Task: estimate the ML-r²SCAN result for CsY3Te2S3 in P3m1.
Answer: ion-clamped dielectric constant (r²SCAN) 5.5

Task: estimate the ML-r²SCAN result for La4Zr3O12 in P-1.
Answer: ε_∞ 4.3